Within ML-BEEF-vdW, AcLa2Al3Mo3O12 (space group C2/m) is found to have a predicted band gap with SOC of 1.20 eV.
Within ML-r²SCAN, TaNiPd (space group Cmcm, orthorhombic) is found to have a predicted band gap with SOC of 0.00 eV.